Approximate values from a learned model for materials that may not exist (not first-principles results):

We ran ML-r2SCAN+rVV10 with HSE06 band edges on cubic MgTe2(100) deposited on hexagonal LiO(11-20) and found that its valence offset (film less substrate) is 2.26 eV.
We ran ML-r2SCAN+rVV10 with HSE06 band edges on cubic RbMnF3(111) deposited on hexagonal ZnO(11-20) and found that its valence offset (film less substrate) is -0.01 eV.